These calculated values have been blurred a little, so none is exact

* alpha-aluminum(III) oxide (R-3c), Ga–Y defect pair (Ga_Al–Y_Al): approximate HSE06 (remark: some electrons of Ga_Al(-2) may be the host's own) complex binding energy (> 0 is attractive) for n-type limit, E_F = E_c 0.53 eV
* tetragonal hafnium(IV) silicate (HfSiO4) (I41/amd), Al–P defect pair (Al_Si–P_Si): approximate HSE06 complex binding energy (> 0 is attractive) for p-type limit, E_F = E_v -0.59 eV